Values estimated by a neural network (not first-principles results)

When a crystalline HfZrN₂ gate electrode on amorphous HfSiO₄ is calculated with ML-r²SCAN (remark: a learned potential made the glass; this method failed a lab check), the effective work function is 4.71 eV.

We ran ML-HSE06 on the point defect Raᵢ in fluorite-type RaF₂ (remark: further charges may be stable) and found that its transition level above valence band (+1/0) is 7.51 eV.